Surrogate-model predictions

rhombohedral Sr₂NI(101̄4) with a tetragonal TaP(101) overlayer by ML-predicted r2SCAN+rVV10 (remark: this method failed a lab check: work of separation) -> interfacial work of separation 1 J m-2
P42/n Nb3Si(100) on Fm-3m ThN(100) by ML-predicted r2SCAN+rVV10 -> interfacial work of separation 2.94 J m-2
fluorite-type NiSi₂(110) with a Heusler Co₂FeSi(110) overlayer by ML-predicted r2SCAN+rVV10 -> interfacial work of separation 3.62 J m-2
cubic CuCl(110) with a tetragonal Nb₂₁S₈(110) overlayer by ML-predicted r2SCAN+rVV10 (remark: this method failed a lab check: work of separation) -> interfacial work of separation 2.5 J m-2
orthorhombic ThSe₂(101) with a B2 YAg(100) overlayer by ML-predicted r2SCAN+rVV10 (remark: this method failed a lab check: work of separation) -> interfacial work of separation 1.67 J m-2
L12 ScRh₃(100) with a fcc Th(100) overlayer by ML-predicted r2SCAN+rVV10 -> interfacial work of separation 4.81 J m-2
tetragonal CuAu(110) with a cubic Ir(100) overlayer by ML-predicted r2SCAN+rVV10 -> interfacial work of separation 4.26 J m-2
interface between Ta(110) and cubic perovskite-type SrMoO₃(110) by ML-predicted r2SCAN+rVV10 (remark: this method has passed no lab check, and failed one on pairs that react) -> interfacial work of separation 3.02 J m-2